Machine-learning estimates, not calculations

formula, symmetry, system, functional, "association energy (Na_Hf^3- + O_i^0 ⇌ (Na_Hf–O_i)^3-, positive if bound) [eV]"
orthorhombic hafnium dioxide (HfO2), No. 29, Na_Hf-O_i pair, ML-estimated HSE06, 0.78